Machine-learning estimates, not calculations

Crystal  Method  Remark  Ideal work of separation [J m⁻²]
Nb5Si3(110) (I4/mcm)/LaBi(100) (Fm-3m) junction  surrogate r2SCAN+rVV10  -  1.95
ScS(100) (Fm-3m)/Ni(100) (Fm-3m) junction  surrogate r2SCAN+rVV10  -  2.48
Ti2O(0001) (P-3m1)/AlP(111)A (F-43m) junction  surrogate r2SCAN+rVV10  this method failed a lab check: work of separation  3.19
R-3m KErS2(10-14) on Fm-3m SrF2(110)  surrogate r2SCAN+rVV10  -  0.78
NiSb(10-10) (P6_3/mmc)/AlGaN2(010) (Pmc2_1) [wurtzite (10-10)] junction  surrogate r2SCAN+rVV10  this method failed a lab check: work of separation  1.21
HoS(100) (Fm-3m)/Ac(100) (Fm-3m) junction  surrogate r2SCAN+rVV10  -  1.52
Cr(110) (Im-3m)/FeGa3(111) (P4_2/mnm) junction  surrogate r2SCAN+rVV10  this method failed a lab check: work of separation  3.16
R-3m Sb(0001) on I4/mcm CoSn2(100)  surrogate r2SCAN+rVV10  -  0.58
AgInS2(101) (I-42d)/MgGeP2(101) (I-42d) junction  surrogate r2SCAN+rVV10  -  1.26
Co(111) (Fm-3m)/Xe(111) (Fm-3m) junction  surrogate r2SCAN+rVV10  this method failed a lab check: work of separation  0.33
NiB(111) (Cmcm)/NbRh3(100) (Pm-3m) junction  surrogate r2SCAN+rVV10  -  4.5
Ta(110) (Im-3m)/Cu3Au(110) (Pm-3m) junction  surrogate r2SCAN+rVV10  -  3.97
P-6m2 WC(10-11) on R-3m B13C2(01-12)  surrogate r2SCAN+rVV10  -  4.63
SnO2(100) (P4_2/mnm)/TiO2(101) (P4_2/mnm) junction  surrogate r2SCAN+rVV10  -  2.11
Mo(100) (Im-3m)/NbRh3(100) (Pm-3m) junction  surrogate r2SCAN+rVV10  -  5.01
Fm-3m Al(110) on P63/mmc Tc(0001)  surrogate r2SCAN+rVV10  -  3.51